the francium hydride FrH (Cmcm, #63) was studied in ML-r2SCAN and r2SCAN+rVV10, where its static k value equals 9.9. 1L-PtSe₂ contacted by ZrC(100) was studied in ML-r2SCAN+rVV10, where its unrelaxed W_sep equals 0.78 J/m². the H impurity in Ti at T = 600 K was studied in ML-r²SCAN, where its grain-boundary segregation free energy ΔG_seg equals 0.01 eV. Within ML-r²SCAN, intermetallic La₂YMg₆ (213̄0) (P6/mmm, #191) is found to have an E_surf of 0.90 J/m². La₃GdMg₄O₈F₄ (100) (P2₁, #4) (from the bulk band edges) was studied in ML-r²SCAN, where its ionization energy equals 5.27 eV. PIn(C₂O₄)₂·2H₂O (C2/m, #12) was studied in ML-r2SCAN+U, where its modulus of rigidity (G) equals 14.6 GPa. ullmannite-type BiIrSe (210) (from the bulk band edges) was studied in ML-HSE06, where its ionization energy equals 5.04 eV. Within ML-r2SCAN+rVV10 with HSE06 band edges, As on Se's site in Sb2Se3 (C2/m) (in the growth that favours it most) (remark: further charges may be stable) is found to have a formation energy (EF = Eg/2) of 0.50 eV. Within ML-r²SCAN, a (101̄0)-oriented surface of gallium hafnium nitride GaHf₃N₂ (P6₃/mmc, #194) is found to have an energy of adsorption of HCOO (r²SCAN meta-GGA) of -3.34 eV. TeS₂ (C2, #5) was studied in ML-r²SCAN, where its predicted band gap Eg equals 1.45 eV. Within ML-r2SCAN with HSE06 band edges, calcium-site gold in calcium aluminum nitride Ca₃AlN₃ (P2₁/c, #14) (in the growth limit that most favours this defect) (remark: further charges may be stable) is found to have a formation energy (EF = Eg/2) of 2.32 eV. Within ML-r²SCAN, TaVO5 (Cc) is found to have a static k value of 28.1. amorphous Si78Ta16Ti6 oxide was studied in ML-r²SCAN (remark: a learned potential made the glass), where its predicted E_gap (incl. tail states) equals 4.01 eV. Co(0001) on top of Sr₂TiO₄(001) was studied in ML-r2SCAN+rVV10 with HSE06 band edges, where its n-type Schottky barrier equals 0.50 eV. Within ML-r2SCAN+rVV10 with HSE06 band edges, a hexagonal Ti(0001)/α-CaF₂(110) stack (remark: this method failed a lab check) is found to have an n-type Schottky barrier of 1.98 eV. Within ML-r²SCAN, glassy 54SiO₂·21.9Sc₂O₃·13.9Al₂O₃·10.2Y₂O₃ (remark: a learned potential made the glass) is found to have a predicted E_gap (incl. tail states) of 4.38 eV.